# ML estimates for known or invented materials (not calculations)

## Ga4 Nb2 Pd5 Sc1 W10 [Pmm2]
ML-r2SCAN meta-GGA results
−ε1/ε2 at 633 nm: 0.00

## Li3ZrF7 (lithium zirconium fluoride) [Imma]
ML-r2SCAN+rVV10 results
Young's modulus: 76 GPa

## Ag3 Bi1 Mn5 Po4 Se8 [R3], at 300 K
ML-r2SCAN meta-GGA results
lattice thermal conductivity κl in the c direction: 0.52 W/(m K)

## I4/mcm Ta5Si3(110) on I41/amd Mo2N(001)
ML-r2SCAN+rVV10 results
minimum distance across the interface d_min: 2.13 angstrom

## AlB2-type ThNi2(0001) deposited on β-Mg2Si(111)
ML-r2SCAN+rVV10 results
minimum distance across the interface d_min: 2.31 angstrom

## Ag1 Er1 Rh2 Tm1 Zn1 [P-62m]
ML-r2SCAN meta-GGA results
imaginary part of the interband dielectric function at 5 eV: 6.08

## SrCoIrGe2 (strontium cobalt iridium germanide) [I-4m2]
ML-r2SCAN meta-GGA results
resistivity–mean free path product (ρλ): 23.4 ×10⁻¹⁶ Ω m²

## Ge1 La6 Si2 Te15 [P2/m]
ML-r2SCAN meta-GGA results
electron mass parallel to the c-axis: 0.57 m_e

## Nb-Mn-Au compound Nb2MnAu [P4/mmm]
ML-r2SCAN meta-GGA results
DOS(EF) (with SOC): 0.66 per eV per atom

## As3 Fe1 O8 [C2]
ML-r2SCAN+U shifted to the HSE06 gap results
direct-transition absorption onset at α = 1 × 10⁴ cm⁻¹: 3.86 eV

## LaSc4Mn2Ni11Ir [P-6m2]
ML-r2SCAN meta-GGA results
Debye velocity: 3.01 km s⁻¹

## YNiS3 (yttrium nickel sulfide) [P21/c]
ML-r2SCAN+U results
d ln M/d ln V: 1.29